Estimates, from a fitted model

# ML-estimated linear thermal expansion coefficient [ppm/K]; ML-estimated formation enthalpy [eV per atom]; ML-estimated melting point [K]; ML-estimated mean atomic volume [Å³/atom]
Ga$_{2}$SeO$_{6}$ 8 -1.6 1247 10.78
Y$_{2}$Pb$_{2}$O$_{7}$ 10 -2.4 1842 13.57
Al$_{2.01}$SiH$_{0.9}$O$_{4.43}$F$_{1.1}$ (No. 62) 7.5 -3.1 1450 9.37
BaLiGaF6 19 -3.5 1101 13.33
LiSr$_{3}$SbS$_{6}$ 16 -1.6 1324 24.2
Y$_{0.8}$Ga$_{0.2}$ScO$_{3}$ 9 -3.8 2193 11.96
IF$_{3}$ 35 -1.3 355 17.30
Rh$_{2}$Pt$_{2}$O$_{7}$ 5.1 -0.73 1552 10.75